Approximate values: calculated results with some random noise added.

Applied to W in the Mo matrix (T = 900 K), approximate DFT-r2SCAN gives the free energy of grain boundary segregation as about 0.12 eV.
Here the free energy of grain boundary segregation for Y in the Co matrix (T = 450 K) is given by approximate DFT-r2SCAN as about -2.54 eV.
Note on Sb in W at 400 K: free energy of grain boundary segregation with approximate DFT-r2SCAN is -1.86 eV.
We report the approximate DFT-r2SCAN free energy of grain boundary segregation for Be in the Al matrix (T = 700 K) as -0.34 eV.
Our approximate DFT-r2SCAN estimate of the free energy of grain boundary segregation for Au in the Ni matrix (T = 400 K) is -0.6 eV.
Question: For S in the Ru matrix (T = 650 K), what is the free energy of grain boundary segregation in approximate DFT-r2SCAN? Answer: about -1.4 eV.
The free energy of grain boundary segregation that approximate DFT-r2SCAN assigns to Hg in the Pd matrix (T = 450 K) is about -0.28 eV.
In this work, the free energy of grain boundary segregation for Co in Mo at 700 K at the approximate DFT-r2SCAN level is about -1.06 eV.
Checked the approximate DFT-r2SCAN free energy of grain boundary segregation for Co in Pt at 850 K and got about 0.06 eV.
System: B in the Cu matrix (T = 500 K); functional: approximate DFT-r2SCAN; free energy of grain boundary segregation: about -1.4 eV.
The table lists the approximate DFT-r2SCAN free energy of grain boundary segregation for Cu in Ti at 450 K as about -0.58 eV.
For the free energy of grain boundary segregation for Ca in Al at 550 K, the approximate DFT-r2SCAN value is about -1.09 eV.
Density functional theory with approximate DFT-r2SCAN puts the free energy of grain boundary segregation for C in the W matrix (T = 700 K) at about -2.94 eV.
Within approximate DFT-r2SCAN, the free energy of grain boundary segregation for Tc in the Au matrix (T = 500 K) comes to -0.19 eV.
What does approximate DFT-r2SCAN give for the free energy of grain boundary segregation of Hg in the Pd matrix (T = 450 K)? about -0.1 eV.
Approximate DFT-r2SCAN free energy of grain boundary segregation for Ni in the Ir matrix (T = 850 K): about -0.3 eV.
